Machine-learning estimates, not calculations

wurtzite AlN, substitutional Fe on the Al site in the first coordination shell of the H interstitial / ML-predicted HSE06 (remark: shallow levels aren't counted) / transition level above valence band (+1/0) 1.98 eV
HfZrO4 in Pc, Ca substituting for Hf with a vacant Hf site as its nearest neighbour, an ordered alloy / surrogate HSE06 (remark: shallow levels aren't counted) / location of ε(-4/-6) above the valence band edge 2.4 eV
4H-SiC in P63mc, 1NN complex of the N-on-Si substitution with substitutional Sb on the Si site / ML-predicted HSE06 (remark: shallow levels aren't counted) / transition level above valence band (+1/0) 1.86 eV
beta-Ga2O3 in C2/m, Sr_Ga-Be_i complex / estimated HSE06 / complex binding energy with E_F at the host's own trapped hole's level 0.16 eV
β-Si3N4, Cd_Si substitutional defect next to Si occupying one N site / ML-HSE06 (remark: shallow levels aren't counted) / +2/+1 ionization level above the VBM 1.55 eV
α-Al2O3 in R-3c, Cl on O's site next to Se on O's site / surrogate HSE06 / binding energy (positive if they attract) (Fermi level at the valence band's top) -0.49 eV
silicon, Cr_i-K_i complex / ML-estimated HSE06 / complex binding energy for total charge +1 0.31 eV
monoclinic HfO2 in P21/c, In substituting for Hf and substitutional C on the Hf site side by side / ML-predicted HSE06 / Fermi-level-dependent binding energy at the conduction band's bottom -0.42 eV